Machine-learning estimates, not calculations

surrogate HSE06 run on 4H-SiC, Ti(i) carrying total charge 0 finished: migration energy = 2.67 eV
surrogate r2SCAN run on AlAs in F-43m, I on the As site paired with a As vacancy in charge state -2, zinc-blende finished: migration barrier = 3.29 eV
surrogate HSE06 run on Y3Al5O12, interstitial Fe carrying total charge +2, garnet finished: energy barrier for diffusion (excluding formation) = 0.77 eV
ML-predicted HSE06 run on germanium, interstitial Co in charge state +2 finished: activation energy for migration = 0.44 eV
ML-estimated r2SCAN run on wurtzite AlN, diffusing Ge interstitials, q = +2 finished: activation energy for migration = 1.04 eV
estimated r2SCAN run on monoclinic HfO2, +4 state of mobile interstitial Ru finished: migration barrier = 3.18 eV
estimated r2SCAN run on La2O3 in P-3m1, I_i(-1), hexagonal finished: hopping barrier for long-range diffusion = 0.97 eV
estimated r2SCAN run on SiGe, ordered as zinc blende (the real alloy is random), interstitial Re atoms [+2] finished: migration energy = 1.42 eV
ML-estimated r2SCAN run on GaAs in F-43m, tungsten migration by the interstitial mechanism, zinc-blende, charge 0 finished: migration barrier = 1.28 eV
ML-r2SCAN run on ZrSiO4 in I41/amd, Br migration by the vacancy mechanism, zircon-type, on O's site, paired with a vacancy of O, charge +1 finished: activation energy for migration = 4.03 eV
ML-estimated HSE06 run on Al2O3 in C2/m, mobile interstitial I in charge state -1, θ-phase finished: migration barrier = 1 eV
estimated r2SCAN run on In2O3 in Ia-3, iron hopping via vacancies, bixbyite, on In's site, paired with a vacancy of In, charge -4 finished: kinetic barrier to long-range diffusion = 1.9 eV